compound & symmetry & system & theory & remark & result \\
\hline
IrZnAlSrSe₅ (101̄0) & P6₃ & from the bulk band edges & ML-HSE06 & - & valence band maximum below the vacuum level 5.62 eV \\
Zn₄YKP₄ & P3̄m1 & - & ML-HSE06 & - & predicted Eg 1.08 eV \\
Mo₅Si₂P & I4/mcm & neutral P vacancy, P-rich chemical potentials & ML-r2SCAN & - & E_form 2.63 eV \\
two-layer InTeCl & - & - & ML-r²SCAN+rVV10 & this method failed a lab check & work of adhesion 0.211 J m⁻² \\
HfMgO₃ & R3̄ & H interstitial & an ML model of the study of a defect (r²SCAN, against HSE06's band edges, with one trapped carrier's self-interaction removed) & further charges may be stable & defect formation energy at mid-gap under the most favorable growth conditions 1.16 eV \\
P63/mmc Zr(0001) on Pm-3m MgPd(110) & - & - & ML-r²SCAN+rVV10 & this method failed a lab check & interfacial work of separation 3.06 J m⁻² \\
tetragonal ZnF₂(100)/orthorhombic Bi₂TeO₅(100) & - & - & ML-r²SCAN+rVV10 & this method failed a lab check & interfacial work of separation 0.56 J m⁻² \\
TaGaMgCaO₆ & Pc & native O interstitial & ML-HSE06 & further charges may be stable & (+/0) CTL above the VBM 1.12 eV \\